* Ca₄Bi₃ intermetallic in I-43d, (332) face: ML-DFT (r2SCAN) surface energy per unit area 0.58 J/m2